Surrogate-model predictions

{"formula": "molybdenum disilicide (110)/erbium oxyselenide (0001) junction", "xc": "ML-predicted r2SCAN+rVV10", "remark": "this method failed a lab check: work of separation", "work of separation [J m-2]": 1.33}
{"formula": "F-43m CdSe(110) on C2/c SrSiO3(100)", "xc": "ML-predicted r2SCAN+rVV10", "work of separation [J m-2]": 0.67}
{"formula": "Ru5Si3(010)/sodium nitrate (10-14) junction", "xc": "ML-predicted r2SCAN+rVV10", "remark": "this method failed a lab check: work of separation", "work of separation [J m-2]": 0.74}
{"formula": "P6/mmm VB2(10-11) on P-3m1 Sm2O2Se(01-11)", "xc": "ML-predicted r2SCAN+rVV10", "remark": "this method failed a lab check: work of separation", "work of separation [J m-2]": 1.2}
{"formula": "P4/mbm V3B2(110) on Pca21 HfO2(110)", "xc": "ML-predicted r2SCAN+rVV10", "remark": "this method failed a lab check: work of separation", "work of separation [J m-2]": 2.82}
{"formula": "titanium trialuminide (001)/Cr3C(001) junction", "xc": "ML-predicted r2SCAN+rVV10", "work of separation [J m-2]": 4.83}
{"formula": "tungsten disilicide (001)/hexagonal cadmium selenide (11-20) junction", "xc": "ML-predicted r2SCAN+rVV10", "remark": "this method failed a lab check: work of separation", "work of separation [J m-2]": 1.05}
{"formula": "dicalcium silicide (100)/BaMg2Sb2(10-11) junction", "xc": "ML-predicted r2SCAN+rVV10", "work of separation [J m-2]": 1}
{"formula": "Pt3Sn(111) on ReB2(10−10) (rhenium diboride structure)", "xc": "ML-predicted r2SCAN+rVV10", "remark": "this method has passed no lab check, and failed one on pairs that react", "work of separation [J m-2]": 4.04}
{"formula": "Mo3Al2C(110)/lanthanum tristannide (110) junction", "xc": "ML-predicted r2SCAN+rVV10", "work of separation [J m-2]": 2.52}
{"formula": "Zr5Al3C(10-11)/iridium(111) junction", "xc": "ML-predicted r2SCAN+rVV10", "work of separation [J m-2]": 4.67}
{"formula": "F-43m CuI(110) on Pmc21 InGaN2(100) [wurtzite (11-20)]", "xc": "ML-predicted r2SCAN+rVV10", "work of separation [J m-2]": 0.68}
{"formula": "P-6m2 ZrTe(11-20) on P63/mmc Zr2InN(10-10)", "xc": "ML-predicted r2SCAN+rVV10", "work of separation [J m-2]": 1.29}
{"formula": "titanium nitride (001) on spinel-structured zinc aluminate (001)", "xc": "ML-predicted r2SCAN+rVV10", "remark": "this method failed a lab check: a work of adhesion's change between two substrates", "work of separation [J m-2]": 2.35}
{"formula": "I4/mcm Nb5Si3(100) on I4/mmm Hf3Te2(001)", "xc": "ML-predicted r2SCAN+rVV10", "work of separation [J m-2]": 1.54}
{"formula": "gallium arsenide (110)/SrAgP(10-10) junction", "xc": "ML-predicted r2SCAN+rVV10", "work of separation [J m-2]": 0.55}
{"formula": "P4/nmm PbClF(001) on Fm-3m ScN(100)", "xc": "ML-predicted r2SCAN+rVV10", "work of separation [J m-2]": 0.41}
{"formula": "Fd-3m LaNi2(100) on Pm-3m ScPt3(100)", "xc": "ML-predicted r2SCAN+rVV10", "work of separation [J m-2]": 3.66}
{"formula": "vanadium diboride (10-12)/calcium(110) junction", "xc": "ML-predicted r2SCAN+rVV10", "work of separation [J m-2]": 2.6}
{"formula": "Pnma CaTiO3(100) on F-43m NbRuSb(110)", "xc": "ML-predicted r2SCAN+rVV10", "work of separation [J m-2]": 1.55}
{"formula": "ruthenium diboride (100)/neodymium diselenide (10-2) junction", "xc": "ML-predicted r2SCAN+rVV10", "remark": "this method failed a lab check: work of separation", "work of separation [J m-2]": 1.78}
{"formula": "Fm-3m HoS(100) on C2/c Bi2Se3O10(110)", "xc": "ML-predicted r2SCAN+rVV10", "remark": "this method failed a lab check: work of separation", "work of separation [J m-2]": 1.53}
{"formula": "ditantalum nitride (0001)/zirconium diboride (10-11) junction", "xc": "ML-predicted r2SCAN+rVV10", "work of separation [J m-2]": 4.78}
{"formula": "CuMnAs(100)/tantalum ditelluride (20-1) junction", "xc": "ML-predicted r2SCAN+rVV10", "work of separation [J m-2]": 0.97}